# ML estimates for materials that may not exist (not simulated directly)

Formula	Theory	Remark	Mean coordination
Ta–Si–N glass (10 at.% Ta, 57 at.% Si and 33 at.% N, ρ = 2.429 g/cm³)	ML-r²SCAN+rVV10	a learned potential made the glass; the potential biases the coordination	3.7